Surrogate-model predictions

| Crystal | Theory | Remark | Interface separation energy [J/m²] |
|---|---|---|---|
| film of cubic Al(100) on tetragonal Ca4As2O(101) | surrogate r2SCAN+rVV10 | this method failed a lab check: work of separation | 1.01 |